Surrogate-model predictions

With ML-DFT-HSE06, we obtain for a pair made of a Ge-on-C substitution and a vanadium-on-C substitution in 4H-CSi (P6_3mc, no. 186) (remark: shallow levels aren't counted) a trap level Et − Ev (+1/+2) of 0.39 eV.

With ML-estimated HSE06, we obtain for the V_O-Be_i complex in monoclinic HfO2 (remark: shallow levels aren't counted) a +4/+2 charge-state transition energy above the VBM of 2.76 eV.

With estimated HSE06, we obtain for As on Ga's site next to In on Ga's site in wurtzite GaN a binding energy in the neutral charge state of 0.12 eV.

With estimated HSE06, we obtain for the Si_Ga-Cr_i pair in InGaZnO4 (P2/m) (an ordered alloy) (remark: shallow levels aren't counted) a thermodynamic +4/+3 level above the valence band of 0.89 eV.

With ML-HSE06, we obtain for the Y_Zr-Li_i complex in baddeleyite (ZrO2) a neutral complex dissociation energy of 4.88 eV.

With ML-predicted HSE06, we obtain for substitutional S on the Si site and Ag substituting for Si side by side in silicon a fixed-charge binding energy (q = -1) of 2.27 eV.

With ML-predicted HSE06, we obtain for N on O's site next to interstitial Cu in θ-Al2O3 (remark: shallow levels aren't counted) a transition level above valence band (+1/0) of 2.92 eV.